## Rb4Ag2BiSb (space group Amm2)
ML-r2SCAN+rVV10 results
distance to the next conduction band: 0.20 eV

## MnSr2WO6 (space group P2_1/c)
ML-r²SCAN results
distance to the next conduction band: 0.02 eV

## Na2LiCoCl4 (space group Fddd)
ML-r²SCAN results
distance to the next conduction band: 0.04 eV

## TlPd2O3 (space group R-3m)
ML-r²SCAN results
distance to the next conduction band: 0.11 eV

## Sr3Te2S (space group P-3m1)
ML-r2SCAN+rVV10 results
distance to the next conduction band: 1.47 eV

## SrPb2SnBr8 (space group P2/m)
ML-r2SCAN+rVV10 results
distance to the next conduction band: 0.30 eV

## Zn3Al2S6 (space group R3)
ML-r²SCAN results
distance to the next conduction band: 0.66 eV

## C2H4ONF (space group P-1)
ML-r2SCAN+rVV10 results
distance to the next conduction band: 0.16 eV

## BaMg3O4 (space group P2_1/m)
ML-r²SCAN results
distance to the next conduction band: 0.71 eV

## CaRbInF6 (space group P4_2nm)
ML-r²SCAN results
distance to the next conduction band: 0.83 eV

## SrAgAs (space group P63/mmc)
ML-r2SCAN+rVV10 results
distance to the next conduction band: 0.28 eV

## Sm2ReO5 (space group P2)
ML-r²SCAN results
distance to the next conduction band: 0.10 eV